Neural-network predictions for known or invented materials

Calculations on glassy (ZrO2)0.663(Nb2O5)0.124(HfO2)0.213 with ML-r2SCAN with HSE06's shift (remark: a learned potential made the glass; this method failed a lab check) yield a predicted Tauc-plot optical bandgap of 4.4 eV.
With ML-r2SCAN with HSE06's shift, we obtain for glassy Al36In8Se56 (at.%) (remark: a learned potential made the glass; this method failed a lab check) a predicted Tauc-plot optical bandgap of 2.4 eV.
With ML-r2SCAN with HSE06's shift, we obtain for amorphous Ni56Ca44 oxide (remark: a learned potential made the glass; this method failed a lab check) a predicted Tauc-plot optical bandgap of 3.9 eV.
Calculations on amorphous Mo8Si4Te61S27 with ML-r2SCAN with HSE06's shift (remark: a learned potential made the glass; this method failed a lab check) yield a predicted Tauc-plot optical bandgap of 0.7 eV.
With ML-r2SCAN with HSE06's shift, we obtain for amorphous B43Al34Mg18Si5 oxynitride with 25% N (remark: a learned potential made the glass; this method failed a lab check) a predicted Tauc-plot optical bandgap of 5.4 eV.
Calculations on amorphous Si62Hf23Sb15 oxide with ML-r2SCAN with HSE06's shift (remark: a learned potential made the glass; this method failed a lab check) yield a predicted Tauc-plot optical bandgap of 5.1 eV.
Calculations on glassy (ZrO2)0.754(La2O3)0.093(SiO2)0.153 with ML-r2SCAN with HSE06's shift (remark: a learned potential made the glass; this method failed a lab check) yield a predicted Tauc-plot optical bandgap of 5.3 eV.
Calculations on glassy (La2O3)0.274(ZnO)0.471(HfO2)0.255 with ML-r2SCAN with HSE06's shift (remark: a learned potential made the glass; this method failed a lab check) yield a predicted Tauc-plot optical bandgap of 4.4 eV.